# Learned estimates of DFT results for real and hypothetical materials (not simulated directly)

When orthorhombic FrPbI3 (Pnma, #62) is calculated with ML-r2SCAN+rVV10, the hole effective mass mp* is 0.84 m0.
When amorphous (SiO2)0.667(In2O3)0.18(Sc2O3)0.153 is calculated with ML-DFT (r2SCAN) (remark: a learned potential made the glass), the ε(0) is 9.4.
We ran ML-DFT (r2SCAN) on Ti10RhTe5 (I422) and found that its plasma frequency ωp is 1.81 eV.
We ran ML-DFT (r2SCAN) on the Ba_Sr + Sr_Ba antisite pair in orthorhombic SrBaGe (Pnma, #62) (charge: 0) and found that its antisite pair formation energy (nearby sites) is 0.25 eV.
We ran ML-DFT (r2SCAN) on the (112) surface of C42H22O2N6S8 (P422) and found that its E_vac − E_VBM is 5.23 eV.
We ran ML-DFT (r2SCAN) on rhombohedral NiGeO3(01-12) surface (R-3, #148) and found that its surface energy σ is 1.34 J/m2.
We ran ML-r2SCAN+rVV10 on Si4Ge3TeSe13 (P21) and found that its predicted band gap Eg is 1.76 eV.
We ran ML-HSE06 + SOC on the gallium phosphide/gallium arsenide heterojunction, (001) orientation, at the in-plane lattice constant of GaP0.8125Sb0.1875 (remark: this method failed a lab check) and found that its CBM of GaAs relative to GaP is 0.00 eV.
When amorphous (Sc2O3)0.74(Y2O3)0.26 is calculated with an ML model of a learned potential, the density ρ is 4.19 g/cc.
We ran an ML model of the study of a defect (r2SCAN, against HSE06's band edges) on interstitial Au in Cd4Se3S (Pmn21) (remark: further charges may be stable) and found that its defect formation energy at mid-gap under the most favorable growth conditions is 1.05 eV.
We ran ML-DFT (r2SCAN) on cubic Ni23As6(111) surface (Fm-3m, #225) and found that its surface energy σ is 1.57 J/m2.
When MgHBr (P4/nmm) is calculated with ML-hybrid DFT (HSE06), the electronic dielectric constant is 3.56.
When Zr2Pd deposited on c-BN(110) is calculated with ML-DFT (r2SCAN), the energy per unit interface area is 2.37 J/m2.
When tetragonal TaV4Fe5 (P4/mmm, #123) is calculated with ML-DFT (r2SCAN), the plasma frequency ωp is 4.33 eV.
When sodium chloride (110) covered by gold(001) is calculated with ML-r2SCAN+rVV10 with HSE06 band edges, the Schottky barrier height for electrons is 3.35 eV.
We ran ML-r2SCAN+rVV10 on amorphous (La2O3)0.36(ZrO2)0.4(Al2O3)0.176(Sc2O3)0.064 (remark: a learned potential made the glass) and found that its Young's modulus E is 103 GPa.
We ran ML-hybrid DFT (HSE06) on triclinic Ba6OF11 (P1, #1) and found that its predicted band gap Eg is 4.30 eV.
We ran ML-DFT (r2SCAN) on largely disordered Ir3Nb deposited on amorphous alumina (remark: a learned potential made the glass) and found that its unrelaxed Wad is 2.76 J/m2.
We ran ML-r2SCAN+rVV10 with HSE06 band edges on tungsten disilicide (110) [I4/mmm] on top of Ba3As2O8(0001) [R-3m] (remark: this method failed a lab check) and found that its Schottky barrier height for electrons is 2.30 eV.
We ran ML-DFT (r2SCAN) on cubic Tc3Cd(111) surface (Pm-3m, #221) and found that its surface energy σ is 1.80 J/m2.
We ran ML-DFT (PBEsol) on cubic TaCu4Ag(110) surface (F-43m, #216) and found that its workfunction is 4.68 eV.
We ran ML-DFT (PBEsol) on monoclinic Ag2Te4O11 (C2/c, #15) and found that its rigidity modulus is 41.0 GPa.
We ran ML-r2SCAN+U on monoclinic PbLaCrTcO6 (P2_1, #4) and found that its predicted band gap Eg is 1.43 eV.
We ran ML-DFT (r2SCAN) on cubic Sr2ZnTeO6 (Fm-3m, #225) and found that its conduction-band effective mass is 0.29 m0.